| Crystal | Space group | Method | Remark | Result |
|---|---|---|---|---|
| NaGdP₂O₇ | #74 | ML-DFT (r2SCAN) | - | elastic shear modulus 46 GPa |
| monoclinic TmO(OH) | - | ML-r²SCAN, averaged at 300 K, over all directions | - | mean hole effective mass m_h* 1.5 m_0 |
| a-Y₀.₇Ga₀.₃O₁.₅ in contact with GaP | - | ML-r²SCAN with hybrid band edges | a learned potential made the glass; this method failed a lab check | electron barrier height 0.9 eV |
| amorphous DyHoO3 on GaN | - | ML-r²SCAN with hybrid band edges | a learned potential made the glass; this method failed a lab check; 4f levels left out | electron barrier height 1.3 eV |
| film of orthorhombic Nb₂C(100) on antifluorite Na₂O(110) | - | ML-r²SCAN+rVV10 with HSE06 band edges | this method failed a lab check | barrier height Φ_Bn 0.1 eV |
| amorphous Se64Al36 oxynitride with 26% N | - | ML-hybrid DFT (HSE06) | a learned potential made the glass | estimated band gap E_g including band-tail states 3.5 eV |
| Au₁₀Sc₂Bi | #2 | ML-DFT (r2SCAN) | - | estimated VBM–CBM gap 0.0 eV |
| Pt₃In/AlGaN₂(0001) | - | ML-DFT (r2SCAN) | - | interface energy 1.0 J m⁻² |